Machine-learning estimates, not calculations

When an extra F atom between lattice sites in the first coordination shell of Mg occupying one Si site in 4H-SiC is calculated with surrogate HSE06, the binding energy (positive if they attract) (Mg_Si(-2) + F_i(-1) → Mg_Si–F_i(-3)) is -0.52 eV.
We ran estimated HSE06 on the Ti_Hf-Co_i pair in monoclinic HfO2 (remark: shallow levels aren't counted) and found that its +1/0 level below the conduction band minimum is 2.27 eV.
When the O_N-Be_i complex in wurtzite GaN is calculated with surrogate HSE06, the binding energy in the neutral charge state is 0.04 eV.